Estimates, from a fitted model

For each compound: ML-estimated band gap [eV]; ML-estimated formation enthalpy [eV atom⁻¹]; ML-estimated Debye temperature θ_D [K]
K3Li3Cr2P2Se11 | 1.40, -0.89, 189
K2HfTeO6 | 3.74, -2.37, 553
P2H18C12AuCl9 | 2.38, -0.20, 186
H6PdC4S6 | 2.36, 0.04, 211
Cs2Bi6Sb2S13 | 1.27, -0.50, 177
ScTlO3 | 2.96, -2.36, 395
Ba2MoSeO7 | 3.76, -2.40, 269
Zr0.76Mn0.24O2 | 2.76, -3.33, 531
rhombohedral Li0.5Na0.5SbS3 (No. 148) | 1.95, -0.60, 226
Bi3La(SeO)3 | 0.74, -1.42, 209
CsCe2V2SbO10 | 2.05, -2.87, 338
Lu3ScTi3S12 | 0.96, -1.84, 317
CuIn0.66Al0.34O2 | 2.36, -1.69, 415
Li0.99Na0.01Ge2N3 | 3.97, -0.51, 639
orthorhombic Bi2Mo2PbO9 (No. 36) | 2.40, -1.68, 272
Dy2O2V0.03C0.97N2 | 4.18, -2.34, 314